Estimated by a model fitted to DFT

Calculations on Fd-3m C(110) on P4/nmm NdOBr(001) with estimated r2SCAN+rVV10 yield a work of interfacial separation of 0.2 J m-2. With estimated r2SCAN+rVV10, we obtain for AuSn(10-10) (P63/mmc) with a NbSb2(001) (C2/m) overlayer a work of interfacial separation of 1.9 J m-2. Calculations on CaBr2(110) (Pnnm) with a PbTe(110) (Fm-3m) overlayer with estimated r2SCAN+rVV10 yield a work of interfacial separation of 0.3 J m-2. Calculations on a film of Mg(0001) on TiC(110) with estimated r2SCAN+rVV10 (remark: this method has passed no lab check, and failed one on pairs that react) yield a work of separation (WoS) of 2.9 J m-2. Calculations on Im-3m Cs(100) on I4/mmm Ca4As2O(001) with estimated r2SCAN+rVV10 (remark: this method failed a lab check: work of separation) yield a work of interfacial separation of 0.3 J m-2. With estimated r2SCAN+rVV10, we obtain for RuAl(100) (Pm-3m) with a LaSb(100) (Fm-3m) overlayer a work of interfacial separation of 3.3 J m-2. With estimated r2SCAN+rVV10, we obtain for Li3N(10-10) (P6/mmm) with a SiSe2(010) (Ibam) overlayer a work of interfacial separation of 0.3 J m-2.